At the ML-r2SCAN meta-GGA level, a NiP2W(10-14) slab in P63/mmc, hexagonal shows a work function of 4.96 eV. According to ML-r2SCAN meta-GGA, Li3Pd7 in C2/m, monoclinic has a plasma frequency of 4.24 eV. According to ML-r²SCAN+rVV10, P63/mmc BN(0001) on Fd-3m Si(100) (remark: this method failed a lab check) has a work of separation of 0.30 J/m². According to ML-r2SCAN meta-GGA, amorphous Ga-doped SiO2 (10 cation % Ga) (remark: a learned potential made the glass) has a formation energy of -2.86 eV/atom. At the ML-r2SCAN meta-GGA level, the As_Ti + Ti_As antisite pair in AsCTi2 in P63/mmc, hexagonal (charge: 0) shows an energy to exchange two nearby atoms of 6.08 eV. According to ML-r²SCAN+rVV10, N2O10Sc2Si5 in Cm, monoclinic has a formation energy of -2.92 eV/atom. According to ML-r2SCAN meta-GGA, C33Sc28 in Fmmm, orthorhombic has an estimated band gap of 0.00 eV. According to ML-r²SCAN with HSE06 band edges, ScAl3 on ZnO(0001) (remark: this method failed a lab check) has an electron barrier of -0.62 eV. According to ML-r2SCAN meta-GGA, RbCe3HgO7 in C2/m has an estimated band gap of 1.25 eV. According to ML-GW (G0W0 from r²SCAN), Nb2SeS2 in P6322 has an estimated band gap of 0.44 eV. At the ML-r2SCAN meta-GGA level, the (107) surface of SrY2H4O2 in I4/mmm shows an ionization energy of 4.23 eV. According to ML-DFT-LDA, Fe19Ga2Ge14Ta4 in R3m, rhombohedral has a formation energy of -0.24 eV/atom. At the ML-r²SCAN+rVV10 level, Rh(111) on LiYF4(101) (scheelite structure) (remark: this method failed a lab check) shows a work of separation of 0.54 J/m². At the ML-r2SCAN meta-GGA level, TaCd/a-SiO2 (remark: a learned potential made the glass) shows a unrelaxed work of separation of 0.36 J/m². At the ML-r²SCAN+rVV10 with HSE06 band edges level, the In2O3 (01−12) (corundum type)–Rh (001) interface shows an electron barrier of 0.03 eV. According to ML-HSE06 + spin-orbit coupling, In0.8125Al0.125Ga0.0625As/AlSb on a (001) GaSb substrate (remark: this method failed a lab check) has an electron barrier from the first layer into the second of 1.26 eV.